Machine-learning estimates, not calculations

ML-r2SCAN+rVV10 gives a film of MoO3(100) (Pnma) on RbYS2(0001) (R-3m) a W_sep of 0.5 J m⁻². ML-r2SCAN+rVV10 predicts that a film of Cs2TeBr6(111) (Fm-3m) on TeO2(110) (P41212) has a W_sep of 0.2 J m⁻². ML-r2SCAN+rVV10 gives P4/mmm TaRu(110) on P63/mmc AuSn(0001) a W_sep of 2.9 J m⁻². ML-r2SCAN+rVV10 predicts that P-421c Pd4Se(110) on Fd-3m Si(110) (remark: this method failed a lab check: work of separation) has a W_sep of 3.9 J m⁻². ML-r2SCAN+rVV10 predicts that a film of Al2O3(0001) (R-3c) on BaWO4(112) (I41/a) has a W_sep of 1.2 J m⁻². ML-r2SCAN+rVV10 gives a film of WC(10-10) (P-6m2) on BaS(100) (Fm-3m) (remark: this method failed a lab check: work of separation) a W_sep of 0.9 J m⁻². ML-r2SCAN+rVV10 predicts that a film of YNi2(100) (Fd-3m) on PrSF(001) (P4/nmm) (remark: this method failed a lab check: work of separation) has a W_sep of 1.8 J m⁻². ML-r2SCAN+rVV10 predicts that R-3m Pt2Te3(0001) on R3m InSe(0001) (remark: this method failed a lab check: work of separation) has a W_sep of 0.3 J m⁻².